Estimated by a model fitted to DFT

[surrogate r²SCAN+rVV10] I41md TaAs(001) on P63mc AlN(10-10) (remark: this method failed a lab check: work of separation): work of separation = 2.76 J/m²